All values below are estimates from a machine-learned model of what the named method would give, not calculations or measurements. Some random noise has been added.

Within the ML-r2SCAN approximation, the relaxed work of separation for ZrN(001) covered first with 9.5 atoms/nm² of hydrogen and then with CuZn(110) (remark: not checked against measurements) takes the value 1.0 J m-2.
[ML-r2SCAN] The interfacial work of separation (both surfaces relaxed, impurity retained by the one that binds it more strongly) for TiAl-terminated Ti3AlN(111) covered first with boron at an areal density of 9.7 nm^-2 and then with Nb(110) (remark: not checked against measurements) is 4.49 J m-2.
Note on TaSi2(10-11) covered first with 11.7 atoms/nm² of carbon and then with Ce(001) (remark: this method has passed no lab check, and failed one on pairs that react): relaxed interfacial work of separation with ML-r2SCAN+rVV10 is 2.0 J m-2.
Property: work of separation (relaxed separated slabs minus the joined interface, per unit area, with the impurity on its preferred side); system: the Cu(001)/V2O5(001) boundary decorated with a sheet density of 5.7e14 sulfur atoms per cm² (remark: this method failed a lab check: a work of adhesion's change between two substrates); ML-r2SCAN+rVV10 value: about 0.6 J m-2.
Within the ML-r2SCAN approximation, the film-substrate work of separation (including relaxation, with the impurity remaining on the surface where it is more stable) for Pd-terminated PdCoO2(0001) coated with Pd(001), with zirconium at 0.45 monolayer coverage at the boundary (remark: not checked against measurements) takes the value about 3.4 J m-2.
ML-r2SCAN | polar orthorhombic hafnia-type HfO2(110) covered first with aluminum at a coverage of 1 ML and then with Cd(0001) (remark: not checked against measurements) | interfacial work of separation | 1.0 J m-2
The ML-r2SCAN value of the relaxed work of adhesion for Pd(001) bonded to Pd-terminated PdCoO2(0001) with a sheet density of 8.5e14 hydrogen atoms per cm² in between (remark: not checked against measurements) is 2.8 J m-2.
As for CeO2(111) coated with Pt(111), with 7.9 atoms of hydrogen per square nanometre at the boundary (remark: this method failed a lab check: a work of adhesion's change between two substrates), the relaxed work of separation with ML-r2SCAN+rVV10 comes out at 0.9 J m-2.
Evaluating the work of separation for Sb(0001)/Ta2C(01-11) with chlorine at a dose of 8.2e14 cm^-2 between film and substrate (remark: this method has passed no lab check, and failed one on pairs that react) with ML-r2SCAN+rVV10 gives 0.6 J m-2.
Density functional theory with ML-r2SCAN+rVV10 puts the work of separation for a film of Ru(0001) on rutile-type TiO2(110) with oxygen at a coverage of 0.17 ML at the interface (remark: this method failed a lab check: a work of adhesion's change between two substrates) at 1.7 J m-2.
